Approximate values from a learned model (not first-principles results):

Sc2Ni3Al (space group P63/mmc) by ML-r²SCAN → −Re(ε)/Im(ε) at a wavelength of 633 nm 0.22
ordered Hf0.25Zr0.75Zn (space group P4/mmm, No. 123) by ML-r²SCAN → −Re(ε)/Im(ε) at a wavelength of 633 nm 0.00
AuPd4Ni (space group F-43m, No. 216) by ML-r²SCAN → −Re(ε)/Im(ε) at a wavelength of 633 nm 0.71
Zn5In2Si2 (space group Cmce) by ML-r²SCAN → −Re(ε)/Im(ε) at a wavelength of 633 nm 0.55
Zn5Sn2 (space group P-3, No. 147) by ML-r²SCAN → −Re(ε)/Im(ε) at a wavelength of 633 nm 0.82
Mg4Ga5 (space group C2/m, No. 12) by ML-r²SCAN → −Re(ε)/Im(ε) at a wavelength of 633 nm 0.34
Zn4Mo8Au3N9 (space group R3m, No. 160) by ML-r²SCAN → −Re(ε)/Im(ε) at a wavelength of 633 nm 0.01
Sb2IrAl (space group R3m, No. 160) by ML-r2SCAN+rVV10 → −Re(ε)/Im(ε) at a wavelength of 633 nm 0.09